ML-r2SCAN meta-GGA predicts that Zr5Tl4C4 (P-3m1, trigonal) has a formation energy of -0.65 eV/atom. ML-r2SCAN meta-GGA gives Pr2O2(ZrP2) (P21/c, monoclinic) (remark: without LO-TO splitting) a highest zone-center phonon of 551 cm-1. ML-r²SCAN, quasi-harmonic to first order predicts that SbB7O12 (Cmm2, orthorhombic) has a mean linear thermal expansion at 300 K by r2SCAN of 6.1 10⁻⁶/K. ML-r²SCAN+rVV10 gives ZrGeTeSe glass (atomic ratio Zr:Ge:Te:Se = 23:29:24:24) (remark: a learned potential made the glass) a density of 5.38 g/cm³. ML-HSE06 hybrid DFT gives amorphous Ge9Si4Se87 (remark: a learned potential made the glass) a predicted gap without tail states of 2.34 eV. ML-r²SCAN with HSE06 band edges gives a N_O center in CsScW2O8 (P-3m1, trigonal) (remark: further charges may be stable) a transition level above valence band (0/-1) of 2.61 eV. ML-r2SCAN meta-GGA predicts that ScZr2N3 (P63mc, hexagonal) has a predicted band gap of 0.00 eV. ML-r2SCAN meta-GGA gives MnAuHg (Amm2) a bulk modulus of 92 GPa. ML-r2SCAN meta-GGA predicts that the (100) surface of PdPtZnAl (F-43m) has a work function of 4.35 eV. ML-HSE06 hybrid DFT predicts that the SrTeO4(100) surface (P21/c, monoclinic) (from the bulk band edges) has an ionization potential of 6.45 eV. ML-r2SCAN meta-GGA gives BiMo on amorphous Al2O3 (remark: a learned potential made the glass; this method failed a lab check) an effective work function of 4.30 eV. ML-r2SCAN meta-GGA gives CaNi(AsO4)F (P21/c, monoclinic) a hole mass of 8.2 m_e. ML-r2SCAN meta-GGA gives the Ca4Ag3In(111) surface (Pmm2, orthorhombic) a work function of 3.09 eV. ML-r2SCAN meta-GGA predicts that the YReAl(010) surface (Cmcm, orthorhombic) has a work function of 3.26 eV. ML-r²SCAN+rVV10 gives a neutral V_O center in Cd4Te3O (P-43m, cubic) (O-rich chemical potentials) a formation energy of 2.59 eV. ML-r2SCAN meta-GGA predicts that Ca7Ni2Zn (P4/mbm, tetragonal) has a resistivity at 300 K of 36.7 μΩ cm. ML-r²SCAN with HSE06 band edges gives P on Se's site in TlPt2Se3 (P-3m1) (remark: further charges may be stable) a transition level above valence band (0/-1) of 0.43 eV. ML-r²SCAN+rVV10 gives Si–Zr–Hf–Ti–O glass (12 at.% Si, 10 at.% Zr, 9 at.% Hf, 2.3 at.% Ti and 66.7 at.% O) (remark: a learned potential made the glass) a Young's modulus of 101 GPa. ML-r2SCAN meta-GGA gives Sc5O2Cl3 (C2/m) a shear modulus of 31.0 GPa. ML-r2SCAN meta-GGA gives ZnMnAl4Se8 (C2) (at 300 K) an isotopically pure lattice thermal conductivity of 7.1 W/(m K). an ML model of a dielectric-dependent hybrid with spin–orbit coupling gives LaAl0.25Y0.75O3/LaGa0.25Y0.75O3, pseudomorphic on KNb0.5Sb0.5O3(001) (remark: this method failed a lab check) an electron barrier from the first layer into the second of -0.30 eV. ML-r²SCAN+rVV10 with HSE06 band edges gives Sn on As's site in Sr3Al2As4 (C2/c) (remark: further charges may be stable) a transition level above valence band (0/-1) of 0.63 eV. ML-r2SCAN meta-GGA gives Ni16Co32Si15 (Im-3m, cubic) a formation energy of -0.30 eV/atom. ML-r²SCAN+rVV10 gives Al–Y–Ta–O glass (16.1 at.% Al, 15 at.% Y, 6.4 at.% Ta and 62.5 at.% O) (remark: a learned potential made the glass) a formation energy of -3.47 eV/atom. ML-r²SCAN+rVV10 gives SbNTeSe glass (atomic ratio Sb:N:Te:Se = 15:40:34:11) (remark: a learned potential made the glass) a Young's modulus of 24.8 GPa. ML-r2SCAN meta-GGA gives the MgMo/HfO2 interface, with 7 O/nm² at the interface (remark: a learned potential made the glass; this method failed a lab check) an effective work function of 3.46 eV. ML-r²SCAN with HSE06's shift gives Pb–Zr–Ti–O glass (20.5 at.% Pb, 12 at.% Zr, 7.6 at.% Ti and 59.8 at.% O) (remark: a learned potential made the glass; this method failed a lab check) a predicted Tauc gap of 3.26 eV. ML-r2SCAN meta-GGA gives Si–Ta–Al–O–N glass (25.8 at.% Si, 7.4 at.% Ta, 2.1 at.% Al, 47.2 at.% O and 17.5 at.% N) (remark: a learned potential made the glass) a formation energy of -2.32 eV/atom. ML-r²SCAN+rVV10 gives 1L-HfSe2 on a NiSi2(110) electrode a unrelaxed work of separation of 0.36 J/m². ML-r2SCAN meta-GGA gives the Pd5AuPt(112) surface (P4/mmm, tetragonal) a work function of 5.25 eV. ML-evGW0 predicts that Rb6MgF8 (Fm-3m, cubic) has a predicted band gap of 10.15 eV. ML-r2SCAN meta-GGA predicts that Ba6Be4Ge23Te6 (C2/c, monoclinic) (temp. 300 K) has an isotopically pure lattice thermal conductivity of 1.84 W/(m K).